Surrogate-model predictions

surrogate HSE06 gives Ca on In's site next to interstitial K in crystalline InGaZnO4, with Ga and Zn ordered in rows a binding energy (positive if they attract) (Fermi level at mid-gap) of 0.53 eV.
ML-predicted HSE06 predicts that an extra, interstitial fluorine atom beside fluorine substituting for germanium in diamond-cubic Ge has an equilibrium binding energy at mid-gap of 2.08 eV.
ML-HSE06 predicts that a single Li interstitial adjacent to Mn substituting for Zr in HfZrO4 (Pc) (an ordered alloy) has a defect-pair binding energy for Mn_Zr(0) + Li_i(+1) → Mn_Zr–Li_i(+1) of 0.31 eV.
estimated HSE06 predicts that I substituting for N next to a Mg_Si substitution in β-Si3N4 has a binding energy (positive if they attract) (I_N(0) + Mg_Si(-2) → I_N–Mg_Si(-2)) of 0.93 eV.
ML-HSE06 predicts that the V_Ge-V_Ge complex in rutile GeO2 has a binding energy (positive if they attract) (between neutral defects) of 1.62 eV.
ML-predicted HSE06 gives the F_C substitutional defect adjacent to an empty Si lattice site in 3C-SiC a binding energy (positive if they attract) (F_C(+2) + v_Si(0) → F_C–v_Si(+2)) of 3.7 eV.
ML-estimated hybrid DFT (HSE06) predicts that Ca on Al's site next to interstitial vanadium (V, which isn't a vacancy) in alpha-Al2O3 (R-3c) has a binding energy (positive if they attract) (Ca_Al(-1) + vanadium_i(0) → Ca_Al–vanadium_i(-1)) of 0.44 eV.
surrogate HSE06 gives the 1NN complex of an interstitial F atom with Ge at a site normally held by La in rhombohedral LaAlO3 a binding energy of the +1 complex of 0.6 eV.